ML estimates for known or invented materials (not simulated directly):

ML-r2SCAN+rVV10 gives glassy Mg0.6Bi0.2Zr0.2Ox (remark: a learned potential made the glass) a density ρ of 5.26 g/cm^3. ML-DFT-HSE06 gives Sr5As2OSe(101) surface in No. 123 (from the bulk band edges) an ionization energy of 2.60 eV.